Estimated by a model fitted to DFT

{"formula": "cubic ThN(100) on a tetragonal NbP(001) substrate", "xc": "ML-estimated r2SCAN+rVV10", "work of separation W_sep [J/m^2]": 2.61}